Values estimated by a neural network (not calculations).

ML-r²SCAN predicts that the amorphous SiO₂/HfO₂ interface with 3.6×10¹⁴ cerium atoms per cm² added as an oxide layer (remark: a learned potential made the glass; this method failed a lab check; the HfO2 is largely crystalline) has a shift in threshold voltage of -0.486 V. ML-r²SCAN gives amorphous SiO2/HfO2 with an oxide layer of 50% Ba and 50% Nd (remark: a learned potential made the glass; this method failed a lab check; the HfO2 is largely crystalline) a shift in threshold voltage of -1.039 V. ML-r²SCAN gives (Ho,Al)Ox-inserted amorphous SiO₂/HfO₂ (inserted cations: 75% Ho, 25% Al) (remark: a learned potential made the glass; this method failed a lab check; the HfO2 is largely crystalline) a shift in threshold voltage of -0.263 V. ML-r²SCAN gives the amorphous SiO₂/HfO₂ interface with 10.9×10¹⁴ tin atoms per cm² added as an oxide layer (remark: a learned potential made the glass; this method failed a lab check; the HfO2 is largely crystalline) a shift in threshold voltage of -0.016 V. ML-r²SCAN predicts that amorphous SiO2/HfO2 with an oxide layer of 75% Li and 25% B (remark: a learned potential made the glass; this method failed a lab check; the HfO2 is largely crystalline) has a shift in threshold voltage of -0.806 V. ML-r²SCAN predicts that (Na,Sr)Ox-inserted amorphous SiO₂/HfO₂ (inserted cations: 50% Na, 50% Sr) (remark: a learned potential made the glass; this method failed a lab check; the HfO2 is largely crystalline) has a shift in threshold voltage of -1.425 V. ML-r²SCAN gives (La,Al)Ox-inserted amorphous SiO₂/HfO₂ (inserted cations: 75% La, 25% Al) (remark: a learned potential made the glass; this method failed a lab check; the HfO2 is largely crystalline) a shift in threshold voltage of -0.507 V. ML-r²SCAN predicts that amorphous SiO2/HfO2 with an oxide layer of Hf, at 3.6×10¹⁴ cations/cm² (remark: a learned potential made the glass; this method failed a lab check; the HfO2 is largely crystalline) has a shift in threshold voltage of -0.171 V. ML-r²SCAN predicts that (La,Tl)Ox-inserted amorphous SiO₂/HfO₂ (inserted cations: 75% La, 25% Tl) (remark: a learned potential made the glass; this method failed a lab check; the HfO2 is largely crystalline) has a shift in threshold voltage of -0.785 V. ML-r²SCAN predicts that (Nd,Yb)Ox-inserted amorphous SiO₂/HfO₂ (inserted cations: 75% Nd, 25% Yb) (remark: a learned potential made the glass; this method failed a lab check; the HfO2 is largely crystalline) has a shift in threshold voltage of -0.506 V. ML-r²SCAN predicts that an amorphous SiO₂–HfO₂ dielectric stack incorporating an interlayer of yttrium oxide (remark: a learned potential made the glass; this method failed a lab check; the HfO2 is largely crystalline) has a shift in threshold voltage of -0.389 V. ML-r²SCAN predicts that (La,W)Ox-inserted amorphous SiO₂/HfO₂ (inserted cations: 50% La, 50% W) (remark: a learned potential made the glass; this method failed a lab check; the HfO2 is largely crystalline) has a shift in threshold voltage of -0.418 V.